{"compound": "Hf₄B₂N", "space_group": "I4₁/amd", "system": "neutral vacancy on the N sublattice (V_N), μ_N at the N-rich limit", "method": "ML-r²SCAN", "formation energy E_f [eV]": 4.28}